Estimates, from a fitted model

Columns: ML-estimated thermal conductivity λ [W/(m K)]; ML-estimated atomic volume Ω [Å³]; ML-estimated formation enthalpy [eV per atom]
Rb3Ce2Br9 = 0.65 36.3 -2.2
Mo$_{3}$CsSe$_{3}$ = 1.74 25.4 -0.79
Ag$_{2}$CsF$_{3}$ = 0.471 19.57 -1.7
Pd$_{3}$Ni$_{2}$Re$_{6}$V$_{2}$O$_{25}$ = 3.83 11.15 -1.6
tetragonal MgGeP$_{2}$ (I$\bar{4}$2d) = 21.3 21.9 -0.41
Zr$_{1.064}$Hf$_{0.056}$Ir$_{0.98}$Sb$_{0.9}$ = 6.8 20.4 -1.0
Ag$_{2}$NaI$_{3}$ = 0.188 33.5 -0.67
CuBiPbS3F = 0.56 21.1 -0.78
CrN$_{2}$ = 56 7.92 -0.38
Mg0.94Ba0.06CO3 = 4.98 9.79 -2.3
ScTbSe2O = 1.77 20.0 -2.7
dolomite-type SrMgC$_{2}$O$_{6}$ = 3.32 11.32 -2.4
cubic GaTa$_{4}$Se$_{1.6}$S$_{6.4}$ (F$\bar{4}$3m) = 1.91 19.53 -1.1
Cr$_{4}$V$_{6}$SiS$_{15}$ = 2.35 16.60 -1.1
Tb$_{7}$K$_{3}$S$_{3}$O$_{21}$ = 1.74 13.68 -3.0
AlCa$_{3}$P$_{3}$ = 2.54 23.2 -1.2
SrCuS2O6 = 1.88 13.97 -1.8
monoclinic Al$_{1.4}$Ga$_{0.6}$Yb$_{2}$Fe$_{2}$Si$_{6}$O$_{21}$ (C2/m) = 4.26 11.87 -3.0
SnSr$_{3}$S$_{5}$ = 1.08 25.7 -1.8
BiZnK = 2.11 32.1 -0.36
Cd$_{0.32}$Zn$_{0.68}$Te = 2.77 29.7 -0.56
Bi$_{2}$Zn$_{2}$Yb = 1.92 27.3 -0.41
LiFeH2C3O7 = 2.26 10.97 -1.4
MgP$_{2}$O$_{6}$ = 5.5 11.58 -2.7
Nd3InSb4 = 11.4 29.7 -1.0
CuSb$_{2}$ = 26.1 22.9 -0.03
NiNdSb = 6.1 22.1 -1.0
SnMgP$_{2}$ = 7.8 24.7 -0.42
V$_{6}$Eu$_{3}$P$_{8}$Se$_{6}$ = 2.58 18.79 -1.0
CsTl$_{3}$Te$_{2}$ = 0.414 37.4 -0.55
Hf$_{2}$Eu$_{2}$O$_{7}$ pyrochlore = 2.80 13.28 -3.7
Ca5Zn2P3O14Cl = 1.83 12.92 -3.0